Estimated by a model fitted to DFT

the Nb$_5$N$_6$(0001) (P6$_3$/mcm)/TbHg(110) (Pm-3m) interface was studied in ML-predicted r²SCAN+rVV10, where its interfacial work of separation equals 2.5 J/m^2.
the Cu$_3$Al(100) (Pmmn)/Ba$_2$TiSi$_2$O$_8$(100) (P4bm) interface was studied in ML-predicted r²SCAN+rVV10 (remark: this method failed a lab check: work of separation), where its interfacial work of separation equals 0.8 J/m^2.